# ML estimates

Calculations on Tm4O4(BO3)Cl (P21/c) with ML-PBE0 (remark: without LO-TO splitting) yield an ω_max(Γ) of 1223 cm⁻¹.
Calculations on CsCdZn2(BO3)2F (P-31c, No. 163) with ML-r2SCAN (remark: without LO-TO splitting) yield an ω_max(Γ) of 1291 cm⁻¹.